# Output of a DFT surrogate for materials that may not exist (not first-principles results)

With ML-DFT (r2SCAN), we obtain for a dilute solid solution of gold in Al (space group P6_3/mmc) a ΔH_sol (elemental solute reference) of -0.35 eV.
With ML-DFT (r2SCAN), we obtain for a dilute solid solution of silicon in fcc Rh a ΔH_sol (elemental solute reference) of -1.57 eV.
With ML-DFT (r2SCAN), we obtain for a dilute solid solution of silver in hexagonal close-packed Lu a ΔH_sol (elemental solute reference) of -0.05 eV.
Calculations on a dilute Co solute in Ti (space group Im-3m) with ML-DFT (r2SCAN) yield a ΔH_sol (elemental solute reference) of 0.06 eV.